Surrogate-model predictions

monoclinic HfO2, Sn atom occupying a Hf site paired with a N atom at an interstitial site
functional: surrogate HSE06
energy lowering upon pairing, Sn_Hf(-2) + N_i(-3) → Sn_Hf–N_i(-5): -0.76 eV